| compound | space group | functional | bulk over shear modulus |
|---|---|---|---|
| BaRh4S | F-43m, no. 216 | ML-DFT-r2SCAN | 3.0 |